Surrogate-model predictions

When orthorhombic AlInN2(100) [wurtzite (11-20)] with an orthorhombic CaNb2O6(100) overlayer is calculated with surrogate r2SCAN+rVV10, the work of separation is 1.09 J/m².

We ran surrogate r2SCAN+rVV10 on cubic TbZn(110) with a cubic Mo3Ga(100) overlayer and found that its work of separation is 3.39 J/m².

We ran surrogate r2SCAN+rVV10 on monoclinic ZrO2(111) with an orthorhombic CaCl2(110) overlayer and found that its work of separation is 0.55 J/m².

When cubic GaN(110) with a TiSi2(021) [Cmcm] overlayer is calculated with surrogate r2SCAN+rVV10 (remark: this method failed a lab check: work of separation), the work of separation is 2.08 J/m².

We ran surrogate r2SCAN+rVV10 on tetragonal SnO2(100) with an orthorhombic P(010) overlayer and found that its work of separation is 0.34 J/m².

We ran surrogate r2SCAN+rVV10 on P-3m1 Co2AlSi2(0001) on Immm RbO(011) (remark: this method failed a lab check: work of separation) and found that its work of separation is 0.59 J/m².

When rhombohedral RbSmO2(10-14) with a cubic TmMg(100) overlayer is calculated with surrogate r2SCAN+rVV10 (remark: this method failed a lab check: work of separation), the work of separation is 1.6 J/m².

We ran surrogate r2SCAN+rVV10 on cubic NdCd(100) with an orthorhombic Ni3B(011) overlayer and found that its work of separation is 3.95 J/m².

We ran surrogate r2SCAN+rVV10 on TiAl(101)/TiAl-terminated Ti3AlN(001) (remark: this method has passed no lab check, and failed one on pairs that react) and found that its work of separation is 3.1 J/m².

When cubic Ag3PO4(110) with a hexagonal Zr2InN(0001) overlayer is calculated with surrogate r2SCAN+rVV10 (remark: this method failed a lab check: work of separation), the work of separation is 3.45 J/m².

When orthorhombic SrZrO3(010) with a monoclinic GaTe(20-1) overlayer is calculated with surrogate r2SCAN+rVV10, the work of separation is 0.36 J/m².

We ran surrogate r2SCAN+rVV10 on hexagonal La(0001) with a tetragonal NbP(103) overlayer and found that its work of separation is 2.93 J/m².

We ran surrogate r2SCAN+rVV10 on monoclinic As2S3(010) with a hexagonal AlB2(10-11) overlayer (remark: this method failed a lab check: work of separation) and found that its work of separation is 0.93 J/m².

We ran surrogate r2SCAN+rVV10 on rhombohedral AlF3(01-12) with a cubic NdPdBi(100) overlayer and found that its work of separation is 0.84 J/m².

We ran surrogate r2SCAN+rVV10 on Ru(0001)/V-terminated V2AlC(0001) (remark: this method has passed no lab check, and failed one on pairs that react) and found that its work of separation is 6 J/m².

We ran surrogate r2SCAN+rVV10 on tetragonal MgH2(100) with a hexagonal Sc5Ge3(10-10) overlayer (remark: this method failed a lab check: work of separation) and found that its work of separation is 1.6 J/m².